Rough figures, taken from calculations and perturbed at random.

If approximate DFT-r2SCAN is used for vacancy-assisted diffusion of substitutional Zn on Ni sites in fcc Ni, the resulting solute-vacancy binding energy (positive if they attract) is about 0.0 eV.
Our approximate DFT-HSE06 estimate of the migration barrier (within the (0 0 1) plane) for migration of the Sb interstitial in wurtzite ZnO (triply positive) (remark: In r2SCAN a form with the displaced host atom further from the guest, or the host further rearranged, lies up to 0.3 eV below the lowest compact form) is 1.2 eV.
Modelling the Mg–vacancy complex (MgGa–VGa) in zinc-blende GaAs (remark: Mg_Ga–v_Ga can rearrange into a lower defect) with approximate DFT-r2SCAN, one finds that the transition level above valence band (-2/-3) is 0.60 eV.
The approximate PBE0 value of the binding energy (positive if they attract) (F_O(+1) + v_La(+1) → F_O–v_La(+2)) for the F–vacancy complex (FO–VLa) in rhombohedral AlLaO3 (R-3c) is about 0.2 eV.
Note on Tl in place of Ge or Si at the interface of Ge on Si(001) (1.69×10¹⁴ per cm²): partition energy (inside Ge less inside Si) with approximate DFT-HSE06 is -0.57 eV.
In the case of the cubic CdTe(110)/tetragonal MnF2(100) heterojunction, the valence offset (film less substrate) from approximate r2SCAN+rVV10 with HSE06 band edges is 1.84 eV.
For Hf migration by the vacancy mechanism in Y2O3 (Ia-3, bixbyite, on Y's site, paired with a vacancy of Y, charge -2), the approximate DFT-r2SCAN top of the highest hop in which the guest moves is 3.71 eV.
